Y₅MgAu₄ [P4/mmm, tetragonal] | ML-DFT-r2SCAN | bulk modulus B_0: 78 GPa
Ca₁₂Co₅Sb [Imm2, orthorhombic] | ML-DFT-r2SCAN | bulk modulus B_0: 31 GPa
Cu₅Au₆Zn [P2/m, monoclinic] | ML-DFT-r2SCAN | bulk modulus B_0: 154 GPa
Ca₇RhN₆ [Ibam, orthorhombic] | ML-DFT-r2SCAN | bulk modulus B_0: 88 GPa
Cs₂K₂TiZnIrO₇ [P1̄, triclinic] | ML-r²SCAN+U | bulk modulus B_0: 36 GPa
Ba₉Zn₆InF₃ [P4/mmm, tetragonal] | ML-DFT-r2SCAN | bulk modulus B_0: 30 GPa
GaAl5P2As4 [P-4m2] | ML-r²SCAN+rVV10 | bulk modulus B_0: 83 GPa
ScHf₂Sb [P4₂/mmc, tetragonal] | ML-DFT-r2SCAN | bulk modulus B_0: 99 GPa